Task: estimate the ML-r2SCAN+rVV10 result for SrYAgSe3 [P21/m].
Answer: ΔHf -1.8 eV atom⁻¹

Task: estimate the ML-r2SCAN meta-GGA result for Pd5Pt3Au2 [No. 194].
Answer: mean linear CTE at 300 K 12 ×10⁻⁶ K⁻¹

Task: estimate the ML-r2SCAN+rVV10 with HSE06 band edges result for YFeO3 (100)/Ga4GeO8 (001), lattice match 2.
Answer: barrier height for holes going from YFeO3 to Ga4GeO8 0.8 eV

Q: What does ML-r2SCAN+rVV10 with HSE06 band edges give for a Zr5Si3 (10-10) contact on RbNdS2 (10-14) (remark: this method failed a lab check; 4f levels left out)?
A: The n-type Schottky barrier height is 0.2 eV.

Q: What does ML-HSE06 hybrid DFT give for fluorine at the sulfur position in Cu2HgIn2S5 [No. 8] (remark: further charges may be stable)?
A: The ε(+1/0) − Ev is 0.7 eV.

Task: estimate the ML-r2SCAN meta-GGA result for a BeTa gate electrode on a-SiO2 (remark: a learned potential made the glass).
Answer: unrelaxed work of adhesion 2.3 J m-2

Q: What does ML-r2SCAN meta-GGA give for Rb2H7P3O9 [P-1] (remark: without LO-TO splitting)?
A: The top zone-centre optical mode is 3036 cm-1.

Task: estimate the ML-r2SCAN with HSE06 band edges result for Pd vacancy in Ta2Pd3Se8 [Pbam] (remark: further charges may be stable).
Answer: ε(0/-1) − Ev 0.7 eV

Task: estimate the ML-r2SCAN on a learned potential's paths result for Al_i migration in GaAlO3 [No. 160] (ion charge: 2, path: the easiest).
Answer: migration barrier 1.5 eV

Task: estimate the ML-r2SCAN meta-GGA result for TaMoN on AlN (0001).
Answer: specific interfacial energy 0.6 J m-2

Task: estimate the ML-r2SCAN+rVV10 result for ML MoSSe (S side down) in contact with HfTe2.
Answer: rigid work of separation 0.3 J m-2

Task: estimate the ML-r2SCAN meta-GGA result for Y2Pd2Pb [No. 127].
Answer: r2SCAN plasma frequency 4.3 eV

Task: estimate the ML-HSE06 with spin–orbit coupling result for the Ge0.96875Si0.03125/Ge0.9375Si0.0625 heterojunction, pseudomorphic on GaAs(110) (remark: this method failed a lab check).
Answer: barrier height for holes going from Si0.03125Ge0.96875 to Si0.0625Ge0.9375 0.0 eV

Q: What does ML-r2SCAN meta-GGA give for Tl5V5W2Se16 [No. 8] (remark: without LO-TO splitting)?
A: The top zone-centre optical mode is 348 cm-1.

Task: estimate the ML-r2SCAN with hybrid band edges result for the interface between a-Ca0.8Hf0.2O1.2 and InGaAs2 (remark: a learned potential made the glass; this method failed a lab check).
Answer: CBO (Ca0.8Hf0.2O1.2 minus InGaAs2) 2.4 eV

Q: What does ML-r2SCAN meta-GGA give for Mo2Se on AlN (0001)?
A: The specific interfacial energy is 2.0 J m-2.

Q: What does ML-r2SCAN with HSE06 band edges give for Cr3Ge on GaP(110) (remark: this method failed a lab check)?
A: The n-type Schottky barrier height is 1.2 eV.

Q: What does ML-r2SCAN meta-GGA give for SbSiAs4Te3 [No. 147]?
A: The ΔHf is -0.1 eV atom⁻¹.

Task: estimate the ML-HSE06 hybrid DFT result for Li4YAuO5 [R3].
Answer: electronic dielectric constant 3.9

Task: estimate the ML-r2SCAN+U+rVV10 result for the (-111) surface of NaTiF6 [P-1].
Answer: valence band maximum below the vacuum level 9.7 eV

Q: What does ML-r2SCAN+rVV10 give for 89P2O5-11Y2O3 glass (mol%) (remark: a learned potential made the glass)?
A: The gravimetric density is 2.8 g cm⁻³.

Q: What does ML-r2SCAN+rVV10 with HSE06 band edges give for a TmIn3 (110) contact on Ca3V2O8 (100) (remark: this method failed a lab check; 4f levels left out)?
A: The n-type Schottky barrier height is 0.5 eV.

Q: What does ML-r2SCAN meta-GGA give for ordered Mg0.75Zn0.25Zr3 [No. 123]?
A: The estimated bandgap energy is 0.0 eV.

Task: estimate the ML-r2SCAN+rVV10 with HSE06 band edges result for P on O's site in Sr4SbPO [I4mm] (remark: further charges may be stable).
Answer: ε(0/-1) − Ev 1.2 eV

Task: estimate the ML-r2SCAN+rVV10 with HSE06 band edges result for Imm2 Cu2GeTe3(010) on Pnma GdAlO3(001) (remark: this method failed a lab check; 4f levels left out).
Answer: n-type Schottky barrier height 3.6 eV

Task: estimate the ML-r2SCAN with hybrid band edges result for amorphous Sr0.6Ca0.4O1 on 4H-SiC (remark: a learned potential made the glass; this method failed a lab check).
Answer: CBO (Sr0.6Ca0.4O1 minus 4H-SiC) -0.7 eV

Task: estimate the ML-r2SCAN+rVV10 result for Ba6RhC2Cl3 [No. 12].
Answer: average electron effective mass 1.0 m0

Task: estimate the ML-r2SCAN meta-GGA result for Zr57Ni26N12Cu5 glass (remark: a learned potential made the glass; the modulus is about 15% above a fully relaxed glass's).
Answer: modulus of elasticity 98 GPa

Q: What does ML-r2SCAN meta-GGA give for the (Ge_Be + Be_Ge) defect complex in BeGeN2 [No. 33] (charge: 0)?
A: The formation energy of a pair of neighbouring anti-site defects is 2.3 eV.

Q: What does ML-r2SCAN meta-GGA give for a Mg3Sn gate electrode on a-Al2O3 (remark: a learned potential made the glass)?
A: The unrelaxed work of adhesion is 1.6 J m-2.

Task: estimate the ML-r2SCAN meta-GGA result for Nb3SnC2 [P63/mmc].
Answer: modulus of elasticity in shear 97 GPa

Task: estimate the ML-r2SCAN+U result for SrZnMn(PO4)2 [No. 2] (remark: without LO-TO splitting).
Answer: top zone-centre optical mode 1139 cm-1